{"formula": "ScZrPdAl", "sg": "F-43m", "xc": "ML-DFT-r2SCAN", "elastic constant C12 [GPa]": 104}
{"formula": "CaMg2Ga2N4", "sg": "Cm", "xc": "ML-DFT-r2SCAN", "max. coupling kt² [%]": 5.34}
{"formula": "Fm3̄m BaTe (100) with a P3̄m1 PdTe₂ (0001) overlayer", "xc": "ML-r2SCAN+rVV10 with HSE06 band edges", "remark": "this method failed a lab check", "p-type Schottky barrier [eV]": 0.51}
{"formula": "La₂PIr", "sg": "No. 38", "xc": "ML-DFT-r2SCAN", "interband contribution to ε2 at 1.25 eV": 21.7}